Machine-learning estimates, not calculations

Ag on Hf's site next to Na on Hf's site in HfO2 (space group Pca21) was studied in estimated HSE06 (remark: shallow levels aren't counted), where its trap level Et − Ev (4-/3-) equals 2 eV. Within ML-HSE06, a hafnium dopant on a zirconium site paired with an interstitial nickel atom in m-ZrO2 (remark: shallow levels aren't counted) is found to have a trap level Et − Ev (0/1+) of 3.19 eV.